{"compound": "Ag2GeF6 (silver hexafluorogermanate)", "space_group": "P2_1/c", "method": "ML-r2SCAN shifted to the HSE06 gap", "refractive index along the c axis at 589 nm": 1.54}
{"compound": "intermetallic Lu2Au2In", "space_group": "P4/mbm", "method": "ML-r2SCAN", "C33 [GPa]": 120}